# Estimates from a network trained on simulations for real and hypothetical materials

compound & symmetry & system & theory & result \\
\hline
Ra2SrHf2O7 & I4/mmm & - & ML-r²SCAN & total infrared intensity 12473 km/mol \\
cubic Al3TiN4 & Pm-3m, no. 221 & - & ML-r²SCAN & plasmonic quality −ε1/ε2 at 633 nm 0.09 \\
rhombohedral PbBi2Se2S2 & R-3m, no. 166 & - & ML-r²SCAN+rVV10 & electron mass (in the ab plane) 0.147 m_e \\
monoclinic Ba3Sm4O9 & C2/m, no. 12 & - & ML-r²SCAN+U shifted to the HSE06 gap & birefringence at long wavelengths 0.0238 \\
triclinic La4Hf3O12 & P1, no. 1 & - & ML-r²SCAN & largest clamped film e31f 1.47 C/m² \\
rhombohedral ScBiSe3 & R3m, no. 160 & evaluated at temperature T = 300 K & ML-r²SCAN+rVV10 & frequency below which heat is carried (90%) 93 cm-1 \\
cubic Cu5NiO8 & F-43m, no. 216 & - & ML-r²SCAN & elastic constant (C11) 280 GPa \\
orthorhombic SrB2S4 & Cccm, no. 66 & - & ML-r²SCAN & volume 19.8 Å³/atom \\